Surrogate-model predictions

Crystal & Method & Remark & Result \\
\hline
silver(111)/strontium fluoride (110) interface & ML-estimated r2SCAN+rVV10 & this method failed a lab check: a work of adhesion's change between two substrates & ideal work of separation (W$_{sep}$) 0.4 J m-2 \\
rhombohedral nickel carbide (01$\bar{1}$2)/rock-salt sodium hydride (100) stack & ML-estimated r2SCAN+rVV10 & this method failed a lab check: work of separation & separation work 1.94 J m-2 \\
tantalum(110)/WC-terminated ditungsten carbide (110) interface & ML-estimated r2SCAN+rVV10 & this method has passed no lab check, and failed one on pairs that react & ideal work of separation (W$_{sep}$) 5.16 J m-2 \\
tetragonal praseodymium oxybromide (001)/zinc-blende zinc telluride (110) stack & ML-estimated r2SCAN+rVV10 & - & separation work 0.24 J m-2 \\